Crystal	Symmetry	System	Theory	Result
Au3Pd6Ag2Tl3Ac3	P-62m	(10-10) surface	ML-PBEsol	work function 3.74 eV
SnTi2O4	Imm2	-	ML-r²SCAN+U	Drude plasma frequency 3.12 eV